Estimates from a network trained on simulations (not calculations).

ML-r2SCAN predicts that SrMo<sub>6</sub>F in P-6m2 has an electrical resistivity at 300 K of 31 μΩ cm.

ML-r2SCAN predicts that CaNi<sub>2</sub>Sn<sub>2</sub> in C2/m has an electrical resistivity at 300 K of 16 μΩ cm.

ML-r2SCAN gives TlEu(SO<sub>4</sub>)<sub>2</sub> in P2<sub>1</sub>/m an average electron effective mass of 14 m0.

ML-r2SCAN gives the (001) surface of Y4C7 in P21/c a surface energy per unit area of 1.6 J/m2.

ML-r2SCAN gives Sc<sub>9</sub>B<sub>2</sub>Ru<sub>4</sub>Rh<sub>3</sub> in P3 an estimated E<sub>gap</sub> of 0.0 eV.

ML-r2SCAN+rVV10 with HSE06 band edges gives body-centered cubic Nb(110) on rhombohedral Ag<sub>3</sub>AsSe<sub>3</sub>(11-20) (remark: this method failed a lab check) an n-type barrier height of 1.0 eV.

ML-r2SCAN gives Li<sub>8</sub>N<sub>2</sub>Se in Immm a hole effective mass of 1.4 m0.

ML-r2SCAN with HSE06 band edges gives Ca<sub>3</sub>Au/Cd<sub>2</sub>SeTe(110) (remark: this method failed a lab check) an n-type barrier height of -0.4 eV.

ML-r2SCAN gives NiAl/ZnSe(001) an interface energy per unit area of 1.3 J/m2.

ML-r2SCAN+rVV10 gives Fd-3m LaMg2(100) on Cm B4C(010) (remark: this method failed a lab check) a work of separation W<sub>sep</sub> of 3.5 J/m2.

an ML model of the study of adsorption in HSE06+D4 (starting from r2SCAN's structures) gives the (110) surface of Si3IrPt2O12 in P-1 a HSE06-D4 adsorption energy of H<sub>2</sub>O of -1.8 eV.

an ML model of a dielectric-dependent hybrid + SOC gives β-(Al<sub>0.375</sub>Ga<sub>0.625</sub>)<sub>2</sub>O<sub>3</sub>/β-AlGaO<sub>3</sub>, pseudomorphic on β-Al<sub>0.75</sub>In<sub>0.25</sub>GaO<sub>3</sub>(001) (remark: this method failed a lab check) a barrier height for electrons going from β-Al<sub>0.75</sub>Ga<sub>1.25</sub>O<sub>3</sub> to β-AlGaO<sub>3</sub> of 0.3 eV.

ML-r2SCAN with HSE06's shift predicts that a-Si<sub>0.68</sub>Hf<sub>0.2</sub>La<sub>0.12</sub>O<sub>x</sub> (remark: a learned potential made the glass; this method failed a lab check) has an estimated optical band gap E<sub>g</sub> from the Tauc plot of 6.4 eV.

ML-r2SCAN gives Fe<sub>5</sub>RhGa<sub>6</sub> in Cmmm a shear modulus of elasticity of 65 GPa.

ML-r2SCAN gives MnPdSb<sub>4</sub> in P2/m a shear modulus of elasticity of 31 GPa.

ML-r2SCAN+rVV10 gives monolayer InSe on Zn(10-10) an ideal work of separation (unrelaxed) of 0.3 J/m2.

ML-r2SCAN+rVV10 with HSE06 band edges gives Cd(0001) on fluorite-type CeO<sub>2</sub>(110) an n-type barrier height of 0.9 eV.

ML-r2SCAN with hybrid band edges, after melting in r2SCAN gives a-PbO<sub>2</sub>/Si (remark: this method failed a lab check) a conduction-edge offset (PbO<sub>2</sub> relative to Si) of 0.1 eV.

ML-r2SCAN+rVV10 with HSE06 band edges gives an Al atom occupying a Sr lattice site in Sr<sub>8</sub>Sb<sub>4</sub>OF<sub>2</sub> in I4/mmm (remark: further charges may be stable) an E(+/0) - E<sub>VBM</sub> of 1.2 eV.

ML-r2SCAN gives Fe<sub>3</sub>ZnNp<sub>2</sub>O<sub>9</sub> in P1 an average electron effective mass of 11 m0.

ML-r2SCAN gives the Ba_Cu + Cu_Ba antisite pair in BaTmCuS<sub>3</sub> in P2<sub>1</sub>/m (charge: 0) a formation energy of a pair of neighbouring anti-site defects of 4.9 eV.

ML-r2SCAN+rVV10 predicts that a rhombohedral IrF<sub>3</sub>(0001)/orthorhombic TiSi(110) junction (remark: this method failed a lab check) has a work of separation W<sub>sep</sub> of 4.0 J/m2.

ML-HSE06 + SOC gives AlGaSb (Al fraction 0.5)/InAsP (P fraction 0.625), pseudomorphic on GaP<sub>0.0625</sub>Sb<sub>0.9375</sub>(001) (remark: this method failed a lab check) a barrier height for holes going from Al<sub>0.5</sub>Ga<sub>0.5</sub>Sb to InAs<sub>0.375</sub>P<sub>0.625</sub> of 0.6 eV.

ML-r2SCAN+rVV10 predicts that the (114) face of Cu<sub>2</sub>BeSnTe<sub>4</sub> in I-4 has an ionization energy of 5.0 eV.

ML-r2SCAN+rVV10 predicts that KTlBeCl<sub>4</sub> in P2<sub>1</sub>/m has a hole effective mass of 1.7 m0.

ML-HSE06 + SOC predicts that InAsP (P fraction 0.4375)/InGaP (In fraction 0.8125), pseudomorphic on In<sub>0.81</sub>Al<sub>0.19</sub>As(001) (remark: this method failed a lab check) has a barrier height for holes going from InAs<sub>0.5625</sub>P<sub>0.4375</sub> to In<sub>0.8125</sub>Ga<sub>0.1875</sub>P of 0.1 eV.

ML-r2SCAN predicts that Re4IrC in Pmm2 has an estimated E<sub>gap</sub> of 0.0 eV.

ML-PBEsol predicts that the (001) face of Ni<sub>3</sub>Zn<sub>2</sub>Ge in Cmmm has a work function Φ of 4.6 eV.

ML-r2SCAN with HSE06 band edges predicts that a Mg atom occupying an Y lattice site in YF<sub>3</sub> in Pnma (in the growth regime where the defect forms most readily) (remark: further charges may be stable) has a defect formation energy E^f for a mid-gap Fermi level of -1.1 eV.

an ML model of a learned potential gives amorphous Ge23Si14Sb5S34Te24 a specific mass of 3.7 g cm⁻³.

ML-HSE06 gives the (130) surface of TlPd2S4 in Pnnm (from the bulk band edges) an ionization energy of 5.8 eV.

ML-r2SCAN predicts that a-GeAlSrO<sub>x</sub> (Ge:Al:Sr = 83:10:7) (remark: a learned potential made the glass) has a ΔE<sub>f</sub> of -2.3 eV atom⁻¹.